# Properties predicted by machine learning for possibly hypothetical materials (not calculations)

With ML-HSE06 hybrid DFT, we obtain for Na2MoI6 in #148 a predicted bandgap of 0.42 eV.